Properties predicted by machine learning (not calculations).

At the ML-r2SCAN level, tetragonal GaMgCaSi2 [I-4m2] shows an estimated Eg of 0.0 eV.
At the ML-r2SCAN+rVV10 level, Fm-3m Au(100) on Cmcm SrZnOSe(010) (remark: this method failed a lab check) shows an ideal work of separation of 0.9 J/m^2.
According to ML-r2SCAN+D3, a-Si0.34Se0.23S0.23Ge0.2 (remark: a learned potential made the glass) has a formation energy of -0.2 eV per atom.
At the ML-r2SCAN+rVV10, from the Fermi surface level, AgTeSe2 [Pmn21] shows an average plasma frequency ωp of 3.0 eV.
According to ML-r2SCAN+rVV10, MoSe2 monolayer in contact with NbS2 has an energy per unit area to separate the interface into unrelaxed slabs of 0.4 J/m^2.
According to ML-DD-RSH-CAM, Cr on Zn's site in Zn4TeSe3 [R3m] (remark: further charges may be stable) has a trap level Et − Ev (1-/0) of 1.4 eV.
According to ML-r2SCAN with hybrid band edges, the MoS2 monolayer–amorphous Ge0.7Be0.3O1.7 interface (remark: a learned potential made the glass; this method failed a lab check) has a band offset CBM(Ge0.7Be0.3O1.7) − CBM(MoS2) of 1.1 eV.
According to ML-r2SCAN, a-Ta0.74Ge0.15B0.11O2.31 (remark: a learned potential made the glass) has a static dielectric constant of 15.
According to ML-r2SCAN+rVV10, the (100) cubic CdCa3H surface [Pm-3m] has a specific surface energy of 0.7 J/m^2.
At the ML-r2SCAN+U and HSE06 level, Ba2Sb2MoF12 [P-1] shows a static dielectric constant κ of 11.
According to ML-r2SCAN, trigonal Au12Ga12InCa7 [P3m1] has a bulk modulus B of 76 GPa.
At the ML-r2SCAN+rVV10 with HSE06 band edges level, Gd(Cd) in orthorhombic CdCu2SiTe2Se2 [Fmm2] (remark: further charges may be stable; 4f levels left out) shows a trap level Et − Ev (0/1+) of 1.1 eV.
At the ML-r2SCAN level, LaZn5 on β-Ga2O3(100) shows an interface energy of -1.6 J/m^2.
According to ML-r2SCAN, orthorhombic InNdS3 [Pnma] has a static dielectric constant κ of 22.
At the ML model of a dielectric-dependent hybrid + spin-orbit coupling level, BaHf0.25Ge0.75O3/YGa0.25Lu0.75O3 on PbHfO3(001) (remark: this method failed a lab check) shows a band offset CBM(YGa0.25Lu0.75O3) − CBM(BaHf0.25Ge0.75O3) of 2.9 eV.
According to ML-r2SCAN, monoclinic Fe3VZr2 [C2/m] has a bulk modulus B of 116 GPa.